A fitted model's guesses for materials that may not exist (not calculations)

ML-r2SCAN run on Ba5AcGd4IO15 [C2/m] finished: me* (DOS) = 1.6 m0
ML-r2SCAN run on Ca2Be3Cu3O8 [P2221] finished: me* (DOS) = 8 m0
ML-r2SCAN+U+rVV10 run on C2H14Mn2Se2O10P2 [P1] finished: me* (DOS) = 1.8 m0
ML-r2SCAN+rVV10 run on Fr2AlP9Cl2O16 [I212121] finished: me* (DOS) = 3 m0
ML-r2SCAN+rVV10 run on Rb5LiI6 [C2/m] finished: me* (DOS) = 0.3 m0
ML-r2SCAN run on TlLa5S8 [Amm2] finished: me* (DOS) = 1.1 m0
ML-r2SCAN+U run on BiMgO3 [P2_1/m] finished: me* (DOS) = 1.7 m0
ML-r2SCAN run on barium nitridoborate (Ba3B2N4) [P2_12_12_1] finished: me* (DOS) = 1.9 m0
ML-r2SCAN+rVV10 run on LaYSe3 [Fddd] finished: me* (DOS) = 0.5 m0
ML-r2SCAN+rVV10 run on La7ReAt12 [R-3] finished: me* (DOS) = 4 m0
ML-r2SCAN run on Ag2BiInS4 [Pmn2_1] finished: me* (DOS) = 0.8 m0
ML-r2SCAN+rVV10 run on CsLiCeBr6 [P2_1] finished: me* (DOS) = 37 m0
ML-r2SCAN run on Ca2GdNbO6 [I4/m] finished: me* (DOS) = 1.9 m0
ML-r2SCAN+rVV10 run on Rb2OsI2F4 [Fmmm] finished: me* (DOS) = 18 m0
ML-r2SCAN+U run on LiY11W12O48 [Cm] finished: me* (DOS) = 5 m0
ML-r2SCAN+rVV10 run on RbPH [P1] finished: me* (DOS) = 0.9 m0
ML-r2SCAN+rVV10 run on CsAgSb2Cl8 [P-1] finished: me* (DOS) = 2.4 m0
ML-r2SCAN+rVV10 run on Si9H3Mo2TeO6 [C2/c] finished: me* (DOS) = 2.5 m0
ML-r2SCAN+rVV10 run on Na3LuTl6Se12Cl4 [R-3m] finished: me* (DOS) = 0.8 m0
ML-r2SCAN+rVV10 run on FrLaCdS3 [Cmcm] finished: me* (DOS) = 0.3 m0
ML-r2SCAN+U run on BaFe(TeO3)2 [C2/c] finished: me* (DOS) = 4 m0
ML-r2SCAN run on Rb2Al2Sb2O7 [P-3m1] finished: me* (DOS) = 1.2 m0
ML-r2SCAN+rVV10 run on BiGaS3 [Pnma] finished: me* (DOS) = 0.8 m0
ML-r2SCAN+rVV10 run on CsAlTe2 [R-3c] finished: me* (DOS) = 1.3 m0
ML-r2SCAN+rVV10 run on C14H19ClO [P2_1/m] finished: me* (DOS) = 7 m0
ML-r2SCAN+rVV10 run on KAgCeBr6 [P-31c] finished: me* (DOS) = 34 m0
ML-r2SCAN+U run on NaCrH2F8 [Cccm] finished: me* (DOS) = 16 m0
ML-r2SCAN+rVV10 run on C18H17ClV2O2 [P-1] finished: me* (DOS) = 14 m0
ML-r2SCAN run on Ca13Nb3Si8O36 [P1] finished: me* (DOS) = 7 m0
ML-r2SCAN+rVV10 run on Ba6N2PCl3 [C2/m] finished: me* (DOS) = 1.1 m0
ML-r2SCAN run on sodium zinc arsenate (NaZnAsO4) [P2_1] finished: me* (DOS) = 0.4 m0
ML-r2SCAN+U run on AlLaF6 [R-3] finished: me* (DOS) = 45 m0